Surrogate-model predictions

surrogate HSE06 gives a complex of interstitial cobalt and a titanium dopant on a zirconium site in baddeleyite (zirconia) (remark: shallow levels aren't counted) a transition level below conduction band (-1/-2) of 0.26 eV.
surrogate HSE06 gives a complex of a strontium dopant on a hafnium site and a silicon dopant on an oxygen site in baddeleyite-type hafnium oxide a binding energy (positive if they attract) (Si_O(-1) + Sr_Hf(-2) → Si_O–Sr_Hf(-3)) of 0 eV.
ML-estimated HSE06 predicts that diffusion of the P_O-Vac_O complex in corundum alumina (R-3c, no. 167) (-1 charge state) has a migration barrier of 4.91 eV.
estimated HSE06 gives a complex of a vanadium dopant on a silicon site and a silver dopant on a carbon site in 4H-silicon carbide a binding energy (positive if they attract) (Ag_C(0) + vanadium_Si(0) → Ag_C–vanadium_Si(0)) of 1.9 eV.
ML-estimated r²SCAN predicts that gold diffusing interstitially in wurtzite beryllium oxide (P63mc, no. 186) (+1 charge state) has a migration barrier of 0.64 eV.
estimated HSE06 gives N on S's site next to P on Mo's site in 2H-MoS2 (P63/mmc) (remark: shallow levels aren't counted) a transition level above valence band (0/-1) of 0.56 eV.
ML-predicted HSE06 predicts that a complex of interstitial iron and substitutional arsenic in silicon has a binding energy (positive if they attract) (As_Si(+1) + Fe_i(0) → As_Si–Fe_i(+1)) of -0.01 eV.
surrogate HSE06 gives argon diffusing interstitially in aluminum nitride (neutral) a migration barrier of 1.02 eV.